Calculated results with some random noise added

Formula; Symmetry; Case; Method; Result
HfZrO4; Pc; F_O-Ta_Hf pair, an ordered alloy; approximate HSE06; energy of the +2/+1 transition below the conduction band bottom 0.76 eV
diamond cubic Si; -; interstitial Fe; approximate HSE06; transition level below conduction band (+1/0) 0.36 eV